Machine-learning estimates, not calculations

Q: What does surrogate DFT-HSE06 give for Be_i-Sr_Hf in monoclinic hafnium oxide [#14] (remark: shallow levels aren't counted)?
A: The (0/-2) level relative to the valence band maximum is 4.82 eV.